Surrogate-model predictions

HfZrO4 (space group Pc), one W atom in place of a host Hf atom next to In at a site normally held by Zr, an ordered alloy by surrogate HSE06 → complex binding energy for total charge -5 -0.3 eV